# Neural-network predictions for possibly hypothetical materials

Calculations on the In0.5625Al0.4375As0.3125Sb0.6875/In0.8125Al0.0625Ga0.125Sb interface, strained to InSb (001) with ML-HSE06 with spin–orbit coupling (remark: this method failed a lab check) yield a band offset CBM(In0.8125Al0.0625Ga0.125Sb) − CBM(In0.5625Al0.4375As0.3125Sb0.6875) of -0.10 eV.
Calculations on the Al0.8125Ga0.1875As0.875Sb0.125/InxGa1−xP (x = 0.625) interface, strained to Ge (110) with ML-HSE06 with spin–orbit coupling (remark: this method failed a lab check) yield a band offset CBM(In0.625Ga0.375P) − CBM(Al0.8125Ga0.1875As0.875Sb0.125) of -0.06 eV.
Calculations on the In0.1875Al0.625Ga0.1875P/InxAl1−xAs (x = 0.25) interface, strained to GaAs0.375Sb0.625 (001) with ML-HSE06 with spin–orbit coupling (remark: this method failed a lab check) yield a band offset CBM(In0.25Al0.75As) − CBM(In0.1875Al0.625Ga0.1875P) of 0.35 eV.
Calculations on the In0.8125Ga0.1875As0.5625P0.4375/InxGa1−xAs (x = 0.5) interface, strained to GaAs (001) with ML-HSE06 with spin–orbit coupling (remark: this method failed a lab check) yield a band offset CBM(In0.5Ga0.5As) − CBM(In0.8125Ga0.1875As0.5625P0.4375) of 0.00 eV.
With ML-HSE06 with spin–orbit coupling, we obtain for the AlxGa1−xAs (x = 0.125)/AlAs interface, strained to In0.125Ga0.875As (001) (remark: this method failed a lab check) a band offset CBM(AlAs) − CBM(Al0.125Ga0.875As) of 0.09 eV.
Calculations on Ge/Si0.9375Sn0.0625 on GaAs(001) with ML-HSE06 with spin–orbit coupling (remark: this method failed a lab check) yield a band offset CBM(Si0.9375Sn0.0625) − CBM(Ge) of -0.57 eV.
With ML-HSE06 with spin–orbit coupling, we obtain for the AlAs1−xPx (x = 0.625)/In0.125Ga0.875As0.8125Sb0.1875 interface, strained to GaAs (001) (remark: this method failed a lab check) a band offset CBM(In0.125Ga0.875As0.8125Sb0.1875) − CBM(AlAs0.375P0.625) of 0.09 eV.
With ML-HSE06 with spin–orbit coupling, we obtain for the Cd0.875Mg0.125S0.8125Se0.1875/Al0.4375Ga0.5625As0.25Sb0.75 interface, strained to InP (001) (remark: this method failed a lab check) a band offset CBM(Al0.4375Ga0.5625As0.25Sb0.75) − CBM(Cd0.875Mg0.125S0.8125Se0.1875) of 0.92 eV.
With ML-HSE06 with spin–orbit coupling, we obtain for Si/Ge0.9375Sn0.0625 on Si(110) (remark: this method failed a lab check) a band offset CBM(Ge0.9375Sn0.0625) − CBM(Si) of -0.01 eV.
With ML-HSE06 with spin–orbit coupling, we obtain for In0.25Ga0.75Sb/In0.3125Al0.6875As on In0.125Al0.875Sb(001) (remark: this method failed a lab check) a band offset CBM(In0.3125Al0.6875As) − CBM(In0.25Ga0.75Sb) of 0.02 eV.
With ML-HSE06 with spin–orbit coupling, we obtain for the CdS1−xSex (x = 0.125)/In0.5625Al0.375Ga0.0625As0.75P0.25 interface, strained to InP (110) (remark: this method failed a lab check) a band offset CBM(In0.5625Al0.375Ga0.0625As0.75P0.25) − CBM(CdS0.875Se0.125) of 0.42 eV.
With ML-HSE06 with spin–orbit coupling, we obtain for GaAs/In0.375Al0.625As0.6875P0.3125 on GaAs(001) (remark: this method failed a lab check) a band offset CBM(In0.375Al0.625As0.6875P0.3125) − CBM(GaAs) of 0.19 eV.
Calculations on the Ge/ZnxMg1−xSe (x = 0.75) interface, strained to Si0.5Ge0.5 (001) with ML-HSE06 with spin–orbit coupling (remark: this method failed a lab check) yield a band offset CBM(Zn0.75Mg0.25Se) − CBM(Ge) of 0.00 eV.
Calculations on Zn0.1875Mg0.8125S/AlP on GaAs(001) with ML-HSE06 with spin–orbit coupling (remark: this method failed a lab check) yield a band offset CBM(AlP) − CBM(Zn0.1875Mg0.8125S) of -0.59 eV.
Calculations on InAs/Al0.75Ga0.25As on InP(001) with ML-HSE06 with spin–orbit coupling (remark: this method failed a lab check) yield a band offset CBM(Al0.75Ga0.25As) − CBM(InAs) of 0.88 eV.
Calculations on the HgxMg1−xSe (x = 0.5)/In0.8125Al0.0625Ga0.125As interface, strained to GaSb (001) with ML-HSE06 with spin–orbit coupling (remark: this method failed a lab check) yield a band offset CBM(In0.8125Al0.0625Ga0.125As) − CBM(Hg0.5Mg0.5Se) of -0.18 eV.
With ML-HSE06 with spin–orbit coupling, we obtain for the Si1−xGex (x = 0.3125)/Si1−xGex (x = 0.03125) interface, strained to GaAs0.75P0.25 (001) (remark: this method failed a lab check) a band offset CBM(Si0.96875Ge0.03125) − CBM(Si0.6875Ge0.3125) of -0.23 eV.
With ML-HSE06 with spin–orbit coupling, we obtain for the AlN/Mg0.0625Cd0.125Zn0.8125O interface, strained to ZnO (0001) (remark: this method failed a lab check) a band offset CBM(Mg0.0625Cd0.125Zn0.8125O) − CBM(AlN) of -1.58 eV.
Calculations on In0.125Ga0.875As/GaAs0.6875P0.3125 on GaAs(110) with ML-HSE06 with spin–orbit coupling (remark: this method failed a lab check) yield a band offset CBM(GaAs0.6875P0.3125) − CBM(In0.125Ga0.875As) of 0.21 eV.
With ML-HSE06 with spin–orbit coupling, we obtain for the InxGa1−xP (x = 0.125)/HgxZn1−xSe (x = 0.125) interface, strained to GaP (110) (remark: this method failed a lab check) a band offset CBM(Hg0.125Zn0.875Se) − CBM(In0.125Ga0.875P) of -0.32 eV.
With ML-HSE06 with spin–orbit coupling, we obtain for the AlAs1−xPx (x = 0.1875)/AlxGa1−xAs (x = 0.8125) interface, strained to Si0.46875Ge0.53125 (110) (remark: this method failed a lab check) a band offset CBM(Al0.8125Ga0.1875As) − CBM(AlAs0.8125P0.1875) of 0.12 eV.
With ML-HSE06 with spin–orbit coupling, we obtain for Si0.125Ge0.875/Al0.875Ga0.125As on Al0.25Ga0.75As(001) (remark: this method failed a lab check) a band offset CBM(Al0.875Ga0.125As) − CBM(Si0.125Ge0.875) of 0.04 eV.
Calculations on the In0.1875Ga0.8125As0.3125Sb0.6875/AlSb interface, strained to GaAs (110) with ML-HSE06 with spin–orbit coupling (remark: this method failed a lab check) yield a band offset CBM(AlSb) − CBM(In0.1875Ga0.8125As0.3125Sb0.6875) of -0.05 eV.
With ML-HSE06 with spin–orbit coupling, we obtain for the InAs/Zn0.6875Cd0.3125S0.8125Se0.1875 interface, strained to In0.3125Al0.25Ga0.4375As (110) (remark: this method failed a lab check) a band offset CBM(Zn0.6875Cd0.3125S0.8125Se0.1875) − CBM(InAs) of 0.36 eV.